About these data: all values are estimated by a machine-learned model of the named method and are neither calculated nor measured. Some random noise has been added.

For Ru$_\text{i}$-Ba$_\text{W}$ in tungstenite (WS$_{2}$) (P6$_{3}$/mmc, hexagonal), the surrogate HSE06 hybrid DFT binding energy of the complex (neutral defects, energy cost of separating the pair) is 1.5 eV.
For a system consisting of interstitial Cr neighboring a Zn vacancy in wurtzite zinc oxide (P63mc), the surrogate HSE06 hybrid DFT E_b (neutral defects, energy released on pairing) is 7.5 eV.
Question: For a pair made of interstitial hafnium and interstitial hydrogen in cubic boron monoarsenide (F-43m), what is the binding energy (positive if they attract) (between neutral defects) in surrogate HSE06 hybrid DFT? Answer: about 1.9 eV.
Checked the surrogate HSE06 hybrid DFT E_bind (neutral defects, isolated defects minus complex) for the As–Ag complex (As_O–Ag_i) in C-type Sc2O3 and got 3.4 eV.
Based on surrogate HSE06 hybrid DFT, the binding energy (positive if they attract) (between neutral defects) for a vacancy of In next to Bi on Ga's site in CuAu-I ordered InGaAs2 (P-4m2, an ordered alloy) is estimated at 1.2 eV.
The surrogate HSE06 hybrid DFT functional places the binding energy Eb (neutral pair from neutral constituents, positive if bound) for Br on O's site next to interstitial Mo in alpha-SnO (P4/nmm) at 0.08 eV.
What does surrogate HSE06 hybrid DFT give for the complex binding energy (energy cost of separating the pair) for neutral pair from neutral constituents of the vanadium interstitial next to a nickel-on-molybdenum substitution in 2H-MoS2 (P63/mmc)? about 4.62 eV.
Applied to MoSe₂ monolayer containing the Co adatom and the Hf adatom as nearest neighbours, surrogate HSE06 hybrid DFT gives the binding energy (drop in energy from two distant neutral defects to one neutral pair) as about 2.34 eV.
